Properties predicted by machine learning for materials that may not exist (not first-principles results)

Si2InN (space group P63/mmc), vacancy-mediated nitrogen self-diffusion, path: the easiest by ML-r²SCAN on a learned potential's paths -> migration barrier 2.2 eV
Ni6SiSe2 (space group I4mm), Ni migration by the vacancy mechanism, path: the easiest by ML-r²SCAN on a learned potential's paths -> migration barrier 0.9 eV
Fe2La2Pd15 (space group R-3m), vacancy-mediated palladium self-diffusion, path: the easiest by ML-r²SCAN on a learned potential's paths -> migration barrier 1.0 eV
Ca3GeSe3S (space group R3m), vacancy-mediated calcium self-diffusion, ion charge: 2, path: the easiest by ML-r²SCAN+rVV10 on a learned potential's paths -> migration barrier 1.2 eV
Sr2Sc2O5 (space group Pmma), Sr_i migration, ion charge: 2, path: the easiest by ML-HSE06 on a learned potential's paths -> migration barrier 0.7 eV
Ir2Se3 (space group Pbcn), Ir migration by the vacancy mechanism, charge: 3, path: the easiest by ML-r²SCAN on a learned potential's paths -> migration barrier 3.2 eV
Ca3GeO (space group Imma), Ca_i migration, ion charge: 2, path: the easiest by ML-HSE06 on a learned potential's paths -> migration barrier 0.2 eV
SrFeO4 (space group C2/c), vacancy-mediated oxygen self-diffusion, ion charge: -2, path: the easiest by ML-r²SCAN+U on a learned potential's paths -> migration barrier 0.7 eV
ZnS (space group P63mc), S migration by the vacancy mechanism, charge: -2, path: the easiest by ML-r²SCAN on a learned potential's paths -> migration barrier 1.7 eV
MgTi2O4 (space group Cmcm), O_i migration, ion charge: -2, path: the easiest by ML-HSE06 on a learned potential's paths -> migration barrier 0.3 eV
TiVO4 (space group P-1), interstitial vanadium diffusion, ion charge: 2, path: the easiest by ML-HSE06 on a learned potential's paths -> migration barrier 1.2 eV
Zr3AlB4 (space group Pmmm), B_i migration, path: the easiest by ML-r²SCAN on a learned potential's paths -> migration barrier 1.0 eV
GaN (space group F-43m), vacancy-mediated nitrogen self-diffusion, ion charge: -3, path: the easiest by ML-r²SCAN on a learned potential's paths -> migration barrier 2.9 eV
CuMg30ZnO32 (space group P4/mmm), vacancy-mediated magnesium self-diffusion, ion charge: 2, path: the easiest by ML-r²SCAN on a learned potential's paths -> migration barrier 2.2 eV
Rb2MgS2 (space group P21212), S_i migration, path: the easiest by ML-r²SCAN+rVV10 on a learned potential's paths -> migration barrier 0.6 eV
PdGeSeS2 (space group C2/m), vacancy-mediated palladium self-diffusion, ion charge: 3, path: the easiest by ML-HSE06 on a learned potential's paths -> migration barrier 1.3 eV
BiNbReO6 (space group R3), Nb_i migration, ion charge: 2, path: the easiest by ML-r²SCAN on a learned potential's paths -> migration barrier 1.8 eV
Zn2Si (space group Pnma), Zn_i migration, path: the easiest by ML-r²SCAN on a learned potential's paths -> migration barrier 0.1 eV
Nb5Al3 (space group I4/mcm), vacancy-mediated niobium self-diffusion, path: the easiest by ML-r²SCAN on a learned potential's paths -> migration barrier 0.7 eV
Al5P3 (space group I4/mcm), vacancy-mediated aluminum self-diffusion, path: the easiest by ML-r²SCAN on a learned potential's paths -> migration barrier 0.7 eV
Bi2TeS2 (space group Immm), vacancy-mediated bismuth self-diffusion, ion charge: 3, path: the easiest by ML-r²SCAN+rVV10 on a learned potential's paths -> migration barrier 0.8 eV
K2NiONPu5 (space group P21), vacancy-mediated potassium self-diffusion, ion charge: 1, path: the easiest by ML-HSE06 on a learned potential's paths -> migration barrier 0.4 eV
La2Ti4O11 (space group R-3c), vacancy-mediated titanium self-diffusion, ion charge: 1, path: the easiest by ML-r²SCAN on a learned potential's paths -> migration barrier 2.1 eV
MgRh6Si6 (space group P6/mmm), Rh migration by the vacancy mechanism, path: the easiest by ML-r²SCAN on a learned potential's paths -> migration barrier 2.1 eV